Estimates, from a fitted model

ML-estimated elastic constant C11 [GPa]
Sb0.8Bi0.2O2: 240
AgCo0.94Ni0.06O2.06: 260
Sm2Nb2Bi2O11: 160
Zn(CdN)2 (P-3m1, #164): 180
YRh2B2C: 290
Zn2PF (I41/amd, #141): 140
Li2NbB3O8: 130
Rb6NiCl8 (Fm-3m, #225): 32
BaCl3: 41
La0.26V0.74: 120
N0.5Sb0.5: 130
Pb0.0443Ge0.8407Cr0.112O0.0018: 130
Fe0.79Ni0.21 (Fm-3m, #225): 160
Cr0.6Ru0.4: 330
Mo0.35Au0.65: 300
Li5La3Co2F20: 110
Ag10Ba2Ga: 80
Zn2.82Mg0.18N2: 210
N1.4C0.6: 22
AuCO3: 52
MgPrO3: 260
Ta0.96Ni0.04: 270
Co54Ta23Ga23: 280
ErAl8Ga2As11: 110